Calculated results with some random noise added

With approximate DFT-HSE06, we obtain for titanium incorporated on the gallium sublattice adjacent to a missing gallium atom in monoclinic Ga2O3 (remark: v_Ga can rearrange into a lower defect) a binding energy Eb (neutral defects, energy released on pairing) of 3.24 eV.
With approximate DFT-HSE06, we obtain for Al on Si's site next to F on O's site in HfSiO4 in I41/amd a binding energy Eb (neutral defects, energy released on pairing) of 6.65 eV.